LiTmSe₂ (R-3m, No. 166) / ML-HSE / electronic part of the polarisability (α_el) 13.1 Å³ per formula unit
Zr₄Zn₂CuNi (Pmm2, No. 25) / ML-r²SCAN / absolute spin polarisation at the Fermi level 2.4 %
Na₂RuMnO₄ (P2/m, No. 10) / ML-r²SCAN+U / density 5.08 g/cm³
ScYS (F-43m, No. 216) / ML-r²SCANh, of the electrons alone, at long wavelengths / birefringence Δn 0.017
TiSc₂Au (P4₂/mmc, No. 131) / ML-r²SCAN / plasmonic FOM (−Re ε/Im ε) at 633 nm 0.36
Mg₂Ni₄GaAl (P4/mmm, No. 123) / ML-r²SCAN / dip position in the reflection spectrum 443 nm
Hf3Mn4Ni3Pt2 (P4/mmm) / ML-r²SCAN / ω_p,max 3.64 eV
strontium gallate(001) surface (P4₁22, No. 91) / ML-r²SCAN+U / energy of occupied surface states above the valence band maximum 0.480 eV
La₁₄Mg₂₉Ni₇Pt₁₀ (Amm2, No. 38) / ML-r²SCAN / minimum unscreened plasma frequency 1.69 eV
TiN₂O₇ (P1, No. 1) / ML-r²SCAN+rVV10 / volume per atom 12.9 A^3/atom
MgBa2O4 (Cm) / ML-HSE / estimated E_g^dir 4.49 eV
Gd₄PtIn (F-43m, No. 216) / ML-r²SCAN / interband imaginary permittivity ε″ at 0.75 eV 45.1
Zr₂Co₃NiAs₄ (P-4m2, No. 115) / ML-r²SCAN / ω_p,max 3.34 eV
Al₂ZrO₅ (Pnma, No. 62) / ML-HSE / magnetization M 0.000 μ_B/atom
Al₂Si₆AsRu₂Rh₈ (Pmmm, No. 47) / ML-r²SCAN / ε_2 at 633 nm 16.5
ZrNiCuGa (Imm2) / ML-r²SCAN / product of electrical resistivity ρ and carrier mean free path λ 16.5 ×10⁻¹⁶ Ω m²
La₃Pd₄Zr₂ (C2/m, No. 12) / ML-r²SCAN / C11 101 GPa
ScPd₄Cu (F-43m, No. 216) / ML-r²SCAN / largest site-resolved magnetic moment 0.146 μB
BaAu₂(SO₄)₄ (C2/m, No. 12) / ML-HSE / electronic part of the polarisability (α_el) 31.8 Å³ per formula unit
Mn₃Cu₂Ni₄Ge₃ (C2/m, No. 12) / ML-r²SCAN / current spin polarization 56 %
AgInGeS₄ (Imma, No. 74) / ML-r²SCAN / ν 0.347
Zr₄PdGa₄ (C2/m, No. 12) / ML-r²SCAN (remark: probably metallic, and in good metals electrons carry most of the heat) / κ_L,min 0.92 W m-1 K-1
GaSc3(BO3)4 (R32) / ML-r²SCAN / cohesive energy including spin-orbit coupling 6.73 eV atom⁻¹
Ca₂Sc₃Al₆ZnOs (I-4m2, No. 119) / ML-r²SCAN / bare intraband plasma frequency ħω_p 2.56 eV